Output of a DFT surrogate (not calculations):

Calculations on Cd5OS4 (space group I-4m2) with ML-evGW0 yield a predicted VBM–CBM gap of 2.08 eV.
With ML-HSE06, we obtain for RaSr11V24O72 (space group Pm) a predicted VBM–CBM gap of 4.37 eV.